* PbNiNpS3 in Cmcm, no. 63: ML-r2SCAN me* along c 2.9 m_e
* Mn3SiO2F6 in Pca2_1, no. 29: ML-r²SCAN+rVV10 me* along c 0.55 m_e
* MnFe2S4 in I-4, no. 82: ML-r2SCAN me* along c 3.4 m_e
* BiGaTiS5 in P-1, no. 2: ML-r²SCAN+rVV10 me* along c 1.27 m_e
* PdPS in Pbca, no. 61: ML-r2SCAN me* along c 0.50 m_e
* Cs2SnAt4Br2 in C2/m: ML-r²SCAN+rVV10 me* along c 0.253 m_e
* Rb2RuTe3O12 in R-3m, no. 166: ML-r2SCAN me* along c 5.1 m_e
* FrPtF4 in P2_1, no. 4: ML-r2SCAN me* along c 3.2 m_e